Surrogate-model predictions

Q: What does ML-HSE give for gallium-vacancy-assisted migration of gallium-site hafnium in zinc-blende gallium antimonide in F4̄3m (1+ charge state)?
A: The migration barrier is 1.99 eV.

Task: estimate the ML-estimated HSE result for B on In's site next to interstitial O in zinc-blende InP in F-43m.
Answer: binding energy (positive if they attract) (B_In(0) + O_i(0) → B_In–O_i(0)) 0.45 eV

Q: What does surrogate HSE give for beryllium incorporated on the zinc sublattice adjacent to manganese in an interstitial position in sphalerite zinc selenide?
A: The binding energy (positive if they attract) (Fermi level at the valence band's top) is 0.28 eV.

Task: estimate the estimated HSE result for Te on C's site next to interstitial Co in C in Fd-3m.
Answer: binding energy (positive if they attract) (between neutral defects) 1.69 eV

Task: estimate the ML-estimated HSE result for Se on O's site next to Zr on La's site in hexagonal La2O3 in P-3m1 (remark: shallow levels aren't counted).
Answer: transition level below conduction band (+7/+5) 4.74 eV

Task: estimate the surrogate HSE result for aluminum incorporated on the hafnium sublattice adjacent to cadmium incorporated on the hafnium sublattice in baddeleyite-type hafnia.
Answer: binding energy (positive if they attract) (Al_Hf(-1) + Cd_Hf(0) → Al_Hf–Cd_Hf(-1)) 1.22 eV

Q: What does ML-estimated HSE give for germanium incorporated on the aluminum sublattice adjacent to manganese in an interstitial position in 2H-aluminum nitride (remark: shallow levels aren't counted)?
A: The transition level below conduction band (0/-1) is 1.17 eV.

Task: estimate the surrogate r²SCAN result for O migration by the vacancy mechanism in SiC in P63mc (4H, on Si's site, paired with a vacancy of Si, charge -2).
Answer: migration barrier 6.11 eV

Task: estimate the ML-predicted HSE result for calcium incorporated on the gallium sublattice adjacent to a missing gallium atom in monoclinic gallium(III) oxide.
Answer: binding energy (positive if they attract) (Fermi level at the host's own trapped hole's level) 1.59 eV

Q: What does ML-HSE give for boron incorporated on the silicon sublattice adjacent to tellurium incorporated on the oxygen sublattice in hafnon (hafnium silicate)?
A: The binding energy (positive if they attract) (Fermi level at the valence band's top) is 3.44 eV.

Task: estimate the estimated HSE result for C on Zn's site next to interstitial Fe in wurtzite ZnO in P63mc.
Answer: binding energy (positive if they attract) (C_Zn(+2) + Fe_i(+1) → C_Zn–Fe_i(+3)) 0.11 eV

Task: estimate the estimated HSE result for F on O's site next to interstitial Ni in alpha-Al2O3 in R-3c (remark: shallow levels aren't counted).
Answer: transition level above valence band (+4/+3) 0.33 eV

Q: What does ML-HSE give for C on Ga's site next to interstitial Li in wurtzite GaN in P63mc (remark: shallow levels aren't counted)?
A: The transition level above valence band (+1/0) is 2.9 eV.

Task: estimate the surrogate HSE result for Hf on Zn's site next to N on Te's site in ZnTe in F-43m.
Answer: binding energy (positive if they attract) (between neutral defects) 2.19 eV

Q: What does ML-HSE give for boron incorporated on the gallium sublattice adjacent to sulfur incorporated on the arsenic sublattice in cubic gallium arsenide?
A: The binding energy (positive if they attract) (between neutral defects) is -0.27 eV.

Task: estimate the ML-estimated HSE result for C on O's site next to Re on Si's site in ZrSiO4 in I41/amd (remark: shallow levels aren't counted).
Answer: transition level above valence band (+1/0) 3.6 eV

Task: estimate the ML-HSE result for silver incorporated on the gallium sublattice adjacent to scandium incorporated on the gallium sublattice in zinc-blende gallium phosphide in F4̄3m (remark: shallow levels aren't counted).
Answer: transition level below conduction band (0/-1) 1.93 eV

Task: estimate the ML-HSE result for aluminum incorporated on the titanium sublattice adjacent to molybdenum incorporated on the titanium sublattice in anatase titanium dioxide in I4₁/amd.
Answer: binding energy (positive if they attract) (Fermi level at the host's own trapped hole's level) 0.04 eV

Task: estimate the ML-predicted HSE result for zinc incorporated on the hafnium sublattice adjacent to fluorine in an interstitial position in monoclinic HZO in Pc (ordered alloy phase).
Answer: binding energy (positive if they attract) (Zn_Hf(0) + F_i(0) → Zn_Hf–F_i(0)) 1.18 eV

Q: What does ML-HSE give for silicon incorporated on the oxygen sublattice adjacent to chromium in an interstitial position in baddeleyite (zirconium dioxide) (remark: shallow levels aren't counted)?
A: The transition level above valence band (+5/+4) is 2.37 eV.

Task: estimate the ML-HSE result for diffusion of interstitial barium in cuprite copper(I) oxide in Pn3̄m (2+ charge state).
Answer: migration barrier 0.5 eV

Q: What does ML-HSE give for fluorine in an interstitial position adjacent to potassium in an interstitial position in zinc-blende SiGe in F4̄3m (ordered alloy phase)?
A: The binding energy (positive if they attract) (between neutral defects) is 1.69 eV.

Task: estimate the ML-r²SCAN result for silicon-vacancy-assisted migration of silicon-site silver in diamond-cubic silicon in Fd3̄m (1+ charge state).
Answer: migration barrier 1.38 eV

Q: What does surrogate HSE give for calcium incorporated on the silicon sublattice adjacent to calcium incorporated on the silicon sublattice in quartz (silica) in P3₂21?
A: The binding energy (positive if they attract) (Ca_Si(-1) + Ca_Si(-1) → Ca_Si–Ca_Si(-2)) is 1.41 eV.

Q: What does ML-estimated r²SCAN give for diffusion of interstitial platinum in zinc-blende cadmium telluride in F4̄3m (neutral charge state)?
A: The migration barrier is 0.7 eV.

Task: estimate the surrogate HSE result for titanium incorporated on the silicon sublattice adjacent to manganese in an interstitial position in beta-silicon nitride in P6₃/m.
Answer: binding energy (positive if they attract) (Ti_Si(0) + Mn_i(0) → Ti_Si–Mn_i(0)) 1.06 eV

Q: What does estimated HSE give for Te on O's site next to a vacancy of Sc in cubic Sc2O3 in Ia-3?
A: The binding energy (positive if they attract) (Te_O(+2) + v_Sc(0) → Te_O–v_Sc(+2)) is 5.71 eV.

Q: What does ML-HSE give for hydrogen in an interstitial position adjacent to sodium in an interstitial position in rutile tin dioxide?
A: The binding energy (positive if they attract) (Fermi level at the conduction band's bottom) is -0.23 eV.

Task: estimate the ML-HSE result for sodium incorporated on the yttrium sublattice adjacent to a missing oxygen atom in cubic yttria.
Answer: binding energy (positive if they attract) (Na_Y(-1) + v_O(+2) → Na_Y–v_O(+1)) 1.31 eV

Task: estimate the estimated HSE result for lanthanum incorporated on the indium sublattice adjacent to silicon incorporated on the indium sublattice in cubic indium(III) oxide.
Answer: binding energy (positive if they attract) (between neutral defects) 0.39 eV

Task: estimate the ML-predicted HSE result for arsenic incorporated on the gallium sublattice adjacent to phosphorus incorporated on the gallium sublattice in monoclinic IGZO in P2/m (ordered alloy phase).
Answer: binding energy (positive if they attract) (As_Ga(0) + P_Ga(+2) → As_Ga–P_Ga(+2)) 0.41 eV

Q: What does estimated r²SCAN give for boron-vacancy-assisted migration of boron-site hafnium in zinc-blende boron arsenide in F4̄3m (2- charge state)?
A: The migration barrier is 3.67 eV.